# Values estimated by a neural network for real and hypothetical materials

ML-HSE06 + spin-orbit coupling gives the interface of Zn₀.₆₂₅Mg₀.₃₇₅S₀.₁₂₅Te₀.₈₇₅ with InₓGa₁₋ₓP (x = 0.75) on a (001) In₀.₉₆Ga₀.₀₄P substrate (remark: this method failed a lab check) a CBM of the second layer relative to the first layer of -0.91 eV.

ML-HSE06 + spin-orbit coupling predicts that the interface of InₓAl₁₋ₓP (x = 0.875) with In₀.₁₈₇₅Ga₀.₈₁₂₅As₀.₇₅P₀.₂₅ on a (001) InP substrate (remark: this method failed a lab check) has a CBM of the second layer relative to the first layer of -0.25 eV.

ML-HSE06 + spin-orbit coupling gives the interface of GaAs₁₋ₓSbₓ (x = 0.8125) with AlAs on a (001) In₀.₂₅Al₀.₇₅As substrate (remark: this method failed a lab check) a CBM of the second layer relative to the first layer of -0.21 eV.

ML-HSE06 + spin-orbit coupling gives Al0.375Ga0.625N/In0.1875Al0.8125N on Al0.8125Ga0.1875N(0001) (remark: this method failed a lab check) a CBM of the second layer relative to the first layer of -0.23 eV.

ML-HSE06 + spin-orbit coupling gives GaAs/InAs0.25P0.75 on InP(110) (remark: this method failed a lab check) a CBM of the second layer relative to the first layer of 0.18 eV.

ML-HSE06 + spin-orbit coupling predicts that the interface of InₓGa₁₋ₓSb (x = 0.8125) with GaAs₁₋ₓSbₓ (x = 0.9375) on a (001) InP substrate (remark: this method failed a lab check) has a CBM of the second layer relative to the first layer of 0.38 eV.

ML-HSE06 + spin-orbit coupling predicts that the interface of Al₀.₃₁₂₅Ga₀.₆₈₇₅As₀.₇₅P₀.₂₅ with InₓAl₁₋ₓP (x = 0.6875) on a (001) GaAs substrate (remark: this method failed a lab check) has a CBM of the second layer relative to the first layer of -0.05 eV.

ML-HSE06 + spin-orbit coupling gives the interface of InₓGa₁₋ₓAs (x = 0.125) with InₓAl₁₋ₓAs (x = 0.375) on a (001) InP substrate (remark: this method failed a lab check) a CBM of the second layer relative to the first layer of 0.57 eV.

ML-HSE06 + spin-orbit coupling predicts that the interface of InₓGa₁₋ₓSb (x = 0.25) with GaAs₁₋ₓSbₓ (x = 0.875) on a (110) InAs substrate (remark: this method failed a lab check) has a CBM of the second layer relative to the first layer of -0.14 eV.

ML-HSE06 + spin-orbit coupling predicts that the interface of GaAs with ZnₓMg₁₋ₓSe (x = 0.875) on a (001) GaAs substrate (remark: this method failed a lab check) has a CBM of the second layer relative to the first layer of 0.11 eV.

ML-HSE06 + spin-orbit coupling predicts that the interface of InₓGa₁₋ₓN (x = 0.375) with InₓAl₁₋ₓN (x = 0.375) on a (0001) GaN substrate (remark: this method failed a lab check) has a CBM of the second layer relative to the first layer of 0.58 eV.

ML-HSE06 + spin-orbit coupling gives the interface of In₀.₄₃₇₅Ga₀.₅₆₂₅As₀.₆₂₅P₀.₃₇₅ with GaAs on a (001) GaAs substrate (remark: this method failed a lab check) a CBM of the second layer relative to the first layer of 0.14 eV.